# Values estimated by a neural network (not calculations)

Lu₅Si₃/Si(110) interface, with O segregation; ML-r2SCAN meta-GGA; interface energy: -0.9 J/m²
CuZn(110) bonded to orthorhombic perovskite-structured YAlO₃(010); ML-r2SCAN+rVV10 (remark: this method failed a lab check); work of separation: 1.9 J/m²
Ta₁₂Fe₁₈Sn₅Ge₂Sb₃ (space group Cm); ML-r2SCAN meta-GGA; plasma frequency: 1.5 eV
amorphous Be0.6Ti0.4O1.4 on Ge; ML-r2SCAN with hybrid band edges (remark: a learned potential made the glass; this method failed a lab check); electron barrier: 1.7 eV